Approximate values: calculated results with some random noise added.

The approximate HSE06 result for the binding energy Eb (Mg_Zn⁰ + Na_Zn⁻ + h⁺ → (Mg_Zn-Na_Zn)⁰, positive if bound) of Zn-site Na complexed with Zn-site Mg (NaZn–MgZn) in zincite (ZnO) (remark: a level of Mg_Zn–Na_Zn(0) may be missing; a level of Na_Zn may be missing) is -0.07 eV.
With exchange and correlation described by approximate HSE06, the ΔE vs. main interface site (Si site, Si interior) for Be_Ge or Be_Si at the Ge/Si(111) interface (1.95×10¹⁴ atoms/cm²) is 1.2 eV.
For the Schottky barrier height for electrons of a Pt₂Si(101) contact to ZrSe₃(001) (remark: this method failed a lab check: a barrier's change between two metals on one substrate), approximate r²SCAN+rVV10 with HSE06 band edges yields 0.27 eV.
Q: What is the approximate r²SCAN+rVV10 with HSE06 band edges barrier height for electrons going from GaS to LaOCl for LaOCl/GaS bilayer? A: about 1.19 eV.
When the P-doped W Σ13(510) GB (interstitial site 3) is treated with approximate r2SCAN, the segregation energy per point defect is -2.26 eV.
In this work, the binding energy Eb (n-type limit, EF = Ec, positive if bound) for a vacancy on the N sublattice complexed with Al-site Mg (VN–MgAl) in wurtzite AlN at the approximate HSE06 level is -0.13 eV.
Density functional theory with approximate r2SCAN puts the binding energy of the solute-vacancy pair (positive when bound) for the Au–vacancy pair moving on the Al sublattice in fcc Al (No. 225) at about 0.2 eV.
The predicted barrier height for holes going from GaSe to MoO₃ for MoO₃/GaSe bilayer (remark: unreliable, as it has next to no gap; this method failed a lab check: barrier for holes), using approximate r²SCAN+rVV10 with HSE06 band edges, is 2.39 eV.
Here the ε(+/0) − Ev for Hf-site Ti complexed with Hf-site La (TiHf–LaHf) in hafnon (HfSiO₄) is given by approximate HSE06 as about -0.2 eV.
Modelling C-site N complexed with a C antisite on the Si site (NC–CSi) in 4H-SiC with approximate r2SCAN, one finds that the acceptor ionization energy (0/−) is 2.3 eV.
